Surrogate-model predictions

{"formula": "SrSn(010) deposited on YB6(111)", "xc": "surrogate r2SCAN+rVV10", "work of separation [J/m²]": 0.99}
{"formula": "RuO2(110) deposited on ZnCl2(010)", "xc": "surrogate r2SCAN+rVV10", "remark": "this method failed a lab check: work of separation", "work of separation [J/m²]": 1.02}
{"formula": "TiAlN2(001) [rock salt (100)] deposited on AlAs(100)", "xc": "surrogate r2SCAN+rVV10", "remark": "this method failed a lab check: work of separation", "work of separation [J/m²]": 1.94}
{"formula": "Ba2PbO4(001) deposited on TcP3(100)", "xc": "surrogate r2SCAN+rVV10", "work of separation [J/m²]": 0.54}
{"formula": "Al3Sc(111) on fluorite-type CeO2(110)", "xc": "surrogate r2SCAN+rVV10", "remark": "this method failed a lab check: a work of adhesion's change between two substrates", "work of separation [J/m²]": 2.12}
{"formula": "AgIn5Se8(001) deposited on Ba2CaWO6(001)", "xc": "surrogate r2SCAN+rVV10", "work of separation [J/m²]": 0.64}
{"formula": "Nb3Al2C(110) deposited on LiPb(01-12)", "xc": "surrogate r2SCAN+rVV10", "work of separation [J/m²]": 1.75}
{"formula": "Ta(100) deposited on YPt3(110)", "xc": "surrogate r2SCAN+rVV10", "work of separation [J/m²]": 5.32}
{"formula": "YB12(110) deposited on La2Hf2O7(110)", "xc": "surrogate r2SCAN+rVV10", "remark": "this method failed a lab check: work of separation", "work of separation [J/m²]": 1.6}
{"formula": "I4/mmm TiAl3(001) on R-3 BaSnF6(10-10)", "xc": "surrogate r2SCAN+rVV10", "remark": "this method failed a lab check: work of separation", "work of separation [J/m²]": 1.19}
{"formula": "P-421c Pd4S(100) on I4/m CsAgO(110)", "xc": "surrogate r2SCAN+rVV10", "remark": "this method failed a lab check: work of separation", "work of separation [J/m²]": 1.06}
{"formula": "I4/mmm Mn2Au(110) on R-3m PdCoO2(01-15)", "xc": "surrogate r2SCAN+rVV10", "work of separation [J/m²]": 2.89}
{"formula": "LaGa2(10-11) deposited on GaO2H(100)", "xc": "surrogate r2SCAN+rVV10", "remark": "this method failed a lab check: work of separation", "work of separation [J/m²]": 0.8}
{"formula": "Pt2B(10-10) deposited on Co2MnSi(111)", "xc": "surrogate r2SCAN+rVV10", "work of separation [J/m²]": 4.13}
{"formula": "Fe3O4(110) deposited on Ba3Nb2O8(01-12)", "xc": "surrogate r2SCAN+rVV10", "remark": "this method failed a lab check: work of separation", "work of separation [J/m²]": 1.27}
{"formula": "YB2(11-20) deposited on HoTe(100)", "xc": "surrogate r2SCAN+rVV10", "work of separation [J/m²]": 1.56}
{"formula": "FeNi3(111) deposited on NiTe2(0001)", "xc": "surrogate r2SCAN+rVV10", "work of separation [J/m²]": 2.15}
{"formula": "Ni(001) on niobium monoxide-type NbO(110)", "xc": "surrogate r2SCAN+rVV10", "remark": "this method has passed no lab check, and failed one on pairs that react", "work of separation [J/m²]": 3.81}
{"formula": "TiN(100) deposited on hexagonal NbN(10-12)", "xc": "surrogate r2SCAN+rVV10", "work of separation [J/m²]": 3.3}
{"formula": "BaPd(111) deposited on YCo5(10-10)", "xc": "surrogate r2SCAN+rVV10", "work of separation [J/m²]": 2.84}
{"formula": "MgTe(10-10) deposited on MoSe2(0001)", "xc": "surrogate r2SCAN+rVV10", "work of separation [J/m²]": 0.25}
{"formula": "MoSe2(0001) deposited on Li3As(10-10)", "xc": "surrogate r2SCAN+rVV10", "work of separation [J/m²]": 0.36}
{"formula": "Ti2AlC(0001) deposited on hexagonal Co(10-10)", "xc": "surrogate r2SCAN+rVV10", "work of separation [J/m²]": 4.73}
{"formula": "Cmc21 ZrGeTe4(010) on P-3m1 MgI2(0001)", "xc": "surrogate r2SCAN+rVV10", "work of separation [J/m²]": 0.15}
{"formula": "Ir3Si(101) deposited on NiSb2(101)", "xc": "surrogate r2SCAN+rVV10", "work of separation [J/m²]": 2.45}
{"formula": "Pnma PtGe(101) on Ccce AuSn4(001)", "xc": "surrogate r2SCAN+rVV10", "work of separation [J/m²]": 1.63}
{"formula": "Ni(111) on Sr-terminated orthorhombic perovskite-type SrHfO3(101)", "xc": "surrogate r2SCAN+rVV10", "remark": "this method failed a lab check: a work of adhesion's change between two substrates", "work of separation [J/m²]": 1.43}
{"formula": "Pd(001) on rock salt-type NbN(110)", "xc": "surrogate r2SCAN+rVV10", "remark": "this method has passed no lab check, and failed one on pairs that react", "work of separation [J/m²]": 3.59}
{"formula": "LuPd(110) deposited on BaSiF6(10-10)", "xc": "surrogate r2SCAN+rVV10", "remark": "this method failed a lab check: work of separation", "work of separation [J/m²]": 0.61}
{"formula": "LaPd3(100) deposited on Ti8C5(01-12)", "xc": "surrogate r2SCAN+rVV10", "work of separation [J/m²]": 3.94}
{"formula": "FePt(100) deposited on LaPt2(111)", "xc": "surrogate r2SCAN+rVV10", "work of separation [J/m²]": 3.32}
{"formula": "Hf5Al3N(10-10) deposited on NiSb2(110)", "xc": "surrogate r2SCAN+rVV10", "work of separation [J/m²]": 2.87}